# Machine-learning estimates for real and hypothetical materials (not first-principles results)

Crystal; Symmetry; System; Theory; Ionization potential (IP) [eV]
Hf5O9S(010) surface; No. 14; from the bulk band edges; ML-r2SCAN; 6.5
Sr5SnNb36O96; Pm; (11-2) surface, from the bulk band edges; ML-HSE06; 7.2
In2Fe7Ag2S4O28(111) surface; No. 2; from the bulk band edges; ML-HSE06; 7.6
K2CdGeTe4; I-42m; (100) surface, from the bulk band edges; ML-r²SCAN+rVV10; 5.5
YAgThTe4(001) surface; No. 10; from the bulk band edges; ML-r2SCAN; 5.2
antifluorite K2S(110) surface; -; from the bulk band edges; ML-HSE06; 4.5
LiMnAs2O7(01-1) surface; No. 1; from the bulk band edges; ML-r²SCAN+U; 7.7
BaSr2MgSi2O8(11-20) surface; No. 164; from the bulk band edges; ML-r2SCAN; 6.5